Estimates for ideal, clean interfaces

Formula, Theory, Remark, Interfacial work of separation [J/m2]
tetragonal PdS(110)/cubic CdTe(110) junction, estimated r2SCAN+rVV10, -, 0.61
cubic CdSe(111)A/trigonal MgAl2C2(0001) junction, estimated r2SCAN+rVV10, -, 0.56
Pbca HfO2(001) on P21/c TaON(100), estimated r2SCAN+rVV10, -, 3.37
cubic NiMnSb(100)/cubic Pd3Sn(111) junction, estimated r2SCAN+rVV10, -, 2.84
antiperovskite Ti3InN(100)/orthorhombic GaO2H(100) junction, estimated r2SCAN+rVV10, this method failed a lab check: work of separation, 1.53
cubic Fe(100)/B2 TbMg(110) junction, estimated r2SCAN+rVV10, -, 2.57
tetragonal CdZnTe2(112) [zincblende (110)]/cubic Cs2GeF6(110) junction, estimated r2SCAN+rVV10, -, 0.28
P-3m1 MgBe2N2(10-11) on I4/mmm Ba2PbO4(110), estimated r2SCAN+rVV10, -, 1.09
tetragonal Nb5Se4(100)/cubic CdS(110) junction, estimated r2SCAN+rVV10, this method failed a lab check: work of separation, 0.31
C2/m Ta2Te3(20-1) on F-43m LiZnN(100), estimated r2SCAN+rVV10, this method failed a lab check: work of separation, 0.68
P63/mmc CaIn2P2(0001) on P4/n SrBr2(100), estimated r2SCAN+rVV10, -, 0.76
P21/c MoO2(10-1) on P63mc MoN(10-11), estimated r2SCAN+rVV10, -, 2.82
Fm-3m Rh(100) on I4/mcm W2B(001), estimated r2SCAN+rVV10, -, 6.77
tetragonal RbAlF4(100)/tetragonal SrAu2O4(100) junction, estimated r2SCAN+rVV10, -, 1.24
orthorhombic NbB(010)/perovskite YScO3(001) junction, estimated r2SCAN+rVV10, this method failed a lab check: work of separation, 2.58
P63/mmc LaSeF(10-12) on Pnma BaCu2Se2(100), estimated r2SCAN+rVV10, -, 1.51